Estimated by a model fitted to DFT

Formula; Space group; System; Theory; Result
zinc-blende GaP; -; Be occupying one Ga site and a single Ta atom replacing Ga side by side; estimated HSE06; binding energy at E_F = the conduction band's bottom 0.08 eV
molybdenite (MoS2); P63/mmc; 1NN complex of substitutional Sb on the Mo site with the C-on-S substitution; ML-predicted HSE06; charge-conserving binding energy for C_S(-1) + Sb_Mo(-1) → C_S–Sb_Mo(-2) -0.29 eV
alpha-GaN; -; chromium interstitial beside a La_Ga substitution; estimated HSE06; binding energy (positive if they attract) (Fermi level at the valence band's top) 0.15 eV
zinc-blende GaAs; F-43m; nearest-neighbour pair of C at a site normally held by Ga and the B-on-Ga substitution; ML-estimated HSE06; binding energy (positive if they attract) (between neutral defects) 0 eV
SiGe; F-43m; Co_int, q = 0, ordered zinc-blende; ML-predicted HSE06; long-range migration barrier 0.38 eV
α-Al2O3; -; complex of Lu on the Al site and a Si_Al substitution; ML-predicted HSE06; binding energy for all-neutral constituents 0.49 eV
monoclinic HfO2; -; La_Hf-Mn_Hf complex; surrogate HSE06; equilibrium binding energy at the conduction band's bottom -0.33 eV
diamond; -; interstitial Pt atom in charge state +1; estimated HSE06; migration barrier 3.69 eV